Machine-learning estimates for materials that may not exist (not calculations):

When Al₄RuFe₃ (I4/mmm, No. 139) is calculated with ML-r2SCAN meta-GGA, the plasma frequency ωp is 2.88 eV.